Estimated by a model fitted to DFT

| formula | theory | remark | ideal work of separation [J/m2] |
|---|---|---|---|
| P6̄m2 NbN(101̄0)/P6/mmm SrAg₅(101̄0) stack | ML-estimated r2SCAN+rVV10 | - | 1.95 |
| I4/mcm Mo5Si3(100) on Cmcm CrB(021) | ML-estimated r2SCAN+rVV10 | - | 5.94 |
| F4̄3m ZnS(110)/Pm3̄m CsAu(110) stack | ML-estimated r2SCAN+rVV10 | - | 0.45 |
| I4/mmm ZrAl₃(001)/P4/nmm BiOF(001) stack | ML-estimated r2SCAN+rVV10 | this method failed a lab check: work of separation | 1.03 |